Estimated by a model fitted to DFT

ML-estimated HSE06 hybrid DFT run on 4H-carborundum, sulfur–copper complex (S_Si–Cu_Si) (remark: shallow levels aren't counted) finished: (1-/0) acceptor level above the valence band = 1.85 eV
estimated HSE06 hybrid DFT run on cubic boron nitride (F-43m, #216), oxygen–hafnium complex (O_N–Hf_B) (remark: shallow levels aren't counted) finished: (0/1+) donor level above the valence band = 3.76 eV
ML-estimated HSE06 hybrid DFT run on diamond cubic Si (Fd-3m), Ga on Si's site next to Se on Si's site (remark: shallow levels aren't counted) finished: (0/1+) donor level above the valence band = 0.97 eV
ML-predicted HSE06 hybrid DFT run on wurtzite zinc monoxide (P6₃mc, #186), sulfur–arsenic complex (S_O–As_Zn) (remark: shallow levels aren't counted) finished: (2+/3+) triple donor level above the valence band = 1.11 eV
estimated HSE06 hybrid DFT run on alpha-aluminum(III) oxide, zinc–phosphorus complex (Zn_Al–P_Al) (remark: shallow levels aren't counted) finished: (3-/1-) transition level above the valence band = 6.44 eV
ML-HSE06 hybrid DFT run on α-quartz silicon(IV) oxide (P3₂21, #154), oxygen–zinc complex (Oᵢ–Zn_Si) (remark: shallow levels aren't counted) finished: (2-/1-) double acceptor level above the valence band = 4.36 eV
surrogate HSE06 hybrid DFT run on CaF2 (Fm-3m), Sc on Ca's site next to Sr on Ca's site (remark: shallow levels aren't counted) finished: (0/1+) donor level above the valence band = 8.11 eV
ML-predicted HSE06 hybrid DFT run on bixbyite diindium trioxide, zirconium–sodium complex (Zr_In–Na_In) (remark: shallow levels aren't counted) finished: (1-/0) acceptor level above the valence band = 0.69 eV